Estimated by a model fitted to DFT

estimated r²SCAN+rVV10 run on Fm-3m Cs2SnCl6(100) on Fm-3m KCl(100) finished: work of separation = 0.16 J/m²
estimated r²SCAN+rVV10 run on TaB (010) covered by LaSn3 (110) finished: work of separation = 3.25 J/m²
estimated r²SCAN+rVV10 run on Co2B (110) covered by Ni3Sn4 (001) finished: work of separation = 3.45 J/m²
estimated r²SCAN+rVV10 run on Nb5Se4 (100) covered by Co2FeAl (111) finished: work of separation = 2.37 J/m²
estimated r²SCAN+rVV10 run on MnF2 (110) covered by Cu (111) (remark: this method failed a lab check: work of separation) finished: work of separation = 0.64 J/m²
estimated r²SCAN+rVV10 run on Sr2B2O5 (101) covered by LaZn (110) (remark: this method failed a lab check: work of separation) finished: work of separation = 1.09 J/m²
estimated r²SCAN+rVV10 run on Ta3Al2C (110) covered by Ag (110) finished: work of separation = 2.99 J/m²
estimated r²SCAN+rVV10 run on B-terminated VB2 (0001)–Ca (001) interface (remark: this method has passed no lab check, and failed one on pairs that react) finished: work of separation = 2.97 J/m²
estimated r²SCAN+rVV10 run on P63/mmc Pm(0001) on P-6m2 MoP(0001) finished: work of separation = 3.73 J/m²
estimated r²SCAN+rVV10 run on CaMoO4 (112)–Cu (111) interface (remark: this method failed a lab check: a work of adhesion's change between two substrates) finished: work of separation = 0.7 J/m²
estimated r²SCAN+rVV10 run on WO3 (001)–Pb (001) interface (remark: this method failed a lab check: a work of adhesion's change between two substrates) finished: work of separation = 0.58 J/m²
estimated r²SCAN+rVV10 run on ThCl4 (001) covered by ScSb (100) (remark: this method failed a lab check: work of separation) finished: work of separation = 0.32 J/m²